Machine-learning estimates, not calculations

HfO2 (space group Pca21), As on O's site next to N on O's site / ML-predicted DFT-HSE06 / binding energy (energy cost of separating the pair) for (As_O–N_O)[-2] formed from As_O[-1] + N_O[-1] -0.1 eV
4H-SiC (space group P63mc), K on Si's site next to interstitial K / ML-DFT-HSE06 (remark: shallow levels aren't counted) / (+2/+1) CTL below the CBM 2.86 eV